Machine-learning estimates, not calculations

## TiAl(101) on top of rock salt-type VC(001)
surrogate r2SCAN+rVV10 results
remark: this method has passed no lab check, and failed one on pairs that react
ideal work of separation (W_sep): 3.21 J m⁻²